## magnesium zirconium titanium oxide Mg2ZrTiO6 (space group P4mm, #99)
ML-r2SCANh results
optical dielectric constant: 3.70

## YMn6Sn6 (space group P6/mmm), (0001) surface
ML-RPBE results
DFT (RPBE) adsorption energy for H*: -0.49 eV

## Cl19H2Li4Na3Rh2 (space group Pna2_1, #33)
ML-HSE06 hybrid DFT results
predicted bandgap energy: 2.47 eV

## AuW23N48 (space group P1)
ML-r2SCAN meta-GGA results
electrical resistivity at 300 K: 106 micro-ohm cm

## titanium tantalum carbide Ti2TaC2 (space group C2/c, #15)
ML-r2SCAN, from the Fermi surface results
mean intraband plasma frequency: 3.71 eV

## C2/c LuNbO4(010) on F-43m BN(110)
ML-r2SCAN+rVV10 with HSE06 band edges results
valence band offset of LuNbO4 with respect to BN: -1.93 eV

## Ga2CoIn8 (space group P4/mmm)
ML-r2SCAN meta-GGA results
shear elastic modulus: 13.5 GPa

## CuKO4P (space group Pbca, #61)
ML-r2SCAN+U+rVV10 results
shear elastic modulus: 25.3 GPa

## hafnium oxide HfO2 (space group P2_1/c, #14), hydrogen substituting for oxygen
ML-HSE06 hybrid DFT results
remark: further charges may be stable
ε(0/1-) − E_v: 5.49 eV

## intermetallic Ti3VCo2 (space group Fd-3m, #227), (1 0 0)-oriented surface
ML-r2SCAN meta-GGA results
electron work function: 3.85 eV

## CoPt(100) contact on ZrS3(001)
ML-r2SCAN+rVV10 with HSE06 band edges results
remark: this method failed a lab check
E_c − E_F at the interface: 0.28 eV

## In0.1875Al0.8125As/AlP grown on InP(001)
ML-HSE06 + SOC results
remark: this method failed a lab check
conduction band offset of AlP with respect to In0.1875Al0.8125As: -0.50 eV

## CsLaMo2O8 (space group P-3m1), at 300 K
ML-r2SCAN+U results
κ_L (isotopically pure): 0.92 W/(m K)

## Al2GeLa2S8 (space group Cmc2_1, #36), (0 1 0)-oriented surface
ML-r2SCAN meta-GGA results
specific surface energy: 0.43 J/m2

## Pt3Sn(111)/PtTe2 monolayer contact
ML-r2SCAN+rVV10 results
rigid work of separation: 1.41 J/m2

## Co–P metallic glass (76 at.% Co and 24 at.% P)
ML-r2SCAN meta-GGA results
remark: a learned potential made the glass
energy of formation from the elements: -0.15 eV/atom